At the ML-DFT-r2SCAN level, Mn₂VIr [Fm3̄m] shows an average sound speed v_avg of 3.26 km s⁻¹.
At the ML-DFT-r2SCAN level, LaZrRh₆ [P4/mmm] shows an average sound speed v_avg of 3.05 km s⁻¹.